# Values estimated by a neural network for materials that may not exist (not simulated directly)

crystal & symmetry & system & theory & E_f (close antisite pair) [eV] \\
\hline
TiNbN2 & P4/mmm & niobium–titanium anti-site defect pair, charge: 0 & ML-DFT-r2SCAN & -0.29 \\
Ti18VOs3N14 & C2 & Os and N on each other's sites, charge: 0 & ML-DFT-r2SCAN & 3.88 \\
BaPbSn & P3m1 & barium–lead anti-site defect pair, charge: 0 & ML-DFT-r2SCAN & 1.68 \\
Ba16NbP7O24N8 & Cm & niobium–nitrogen anti-site defect pair, charge: 0 & ML-DFT-r2SCAN & 7.17 \\
UNi2B6 & Immm & B and Ni on each other's sites, charge: 0 & ML-DFT-r2SCAN & 2.94 \\
TiV2S4 & C2/m & titanium–vanadium anti-site defect pair, charge: 0 & ML-DFT-r2SCAN & 0.49 \\
Cs3LaAc2Te6 & C2/m & cesium–actinium anti-site defect pair, charge: 0 & ML-r2SCAN+rVV10 & 1.47 \\
LaGaO3 & Pnma & gallium–lanthanum anti-site defect pair, charge: 0 & ML-DFT-r2SCAN & 5.03 \\
Cr2CAs & P63/mmc & As and Cr on each other's sites, charge: 0 & ML-DFT-r2SCAN & 5.01 \\
ordered ZnTe0.8S0.2 & R3m & sulfur–tellurium anti-site defect pair, charge: 0 & ML-DFT-r2SCAN & -0.24 \\
NiRh2Se4 & Fd-3m & nickel–rhodium anti-site defect pair, charge: 0 & ML-DFT-r2SCAN & 0.69 \\
La3VN & Pm-3m & V and La on each other's sites, charge: 0 & ML-r2SCAN+rVV10 & 2.72 \\
Lu6Pd4O17 & P2/c & Pd and Lu on each other's sites, charge: 0 & ML-DFT-r2SCAN & 2.19 \\
Na2YNpTe4 & P2/m & sodium–yttrium anti-site defect pair, charge: 0 & ML-r2SCAN+rVV10 & 0.39 \\
Al2TiRh5B2 & P4/mbm & aluminum–titanium anti-site defect pair, charge: 0 & ML-DFT-r2SCAN & 0.58 \\
Sc5Rh2Al4 & Pbam & aluminum–rhodium anti-site defect pair, charge: 0 & ML-DFT-r2SCAN & 1.04 \\
SbAl2N3 & Cmc21 & aluminum–antimony anti-site defect pair, charge: 0 & ML-DFT-r2SCAN & 3.13 \\
Ba2La13 & P-1 & barium–lanthanum anti-site defect pair, charge: 0 & ML-DFT-r2SCAN & -0.19 \\
ZnAl4As4S & R3m & Al and Zn on each other's sites, charge: 0 & ML-DFT-r2SCAN & 0.44 \\
Y6IrBi2 & P-62m & iridium–bismuth anti-site defect pair, charge: 0 & ML-DFT-r2SCAN & 1.36 \\
KSbS2 & P2/c & antimony–sulfur anti-site defect pair, charge: 0 & ML-DFT-r2SCAN & 2.32 \\
PrAlO3 & Pm-3m & praseodymium–aluminum anti-site defect pair, charge: 0 & ML-DFT-r2SCAN & 8.35 \\
Cr2RhIr & Pmm2 & chromium–rhodium anti-site defect pair, charge: 0 & ML-DFT-r2SCAN & 0.33 \\
NiTe2 & P-3m1 & nickel–tellurium anti-site defect pair, charge: 0 & ML-r2SCAN+rVV10 & 2.58 \\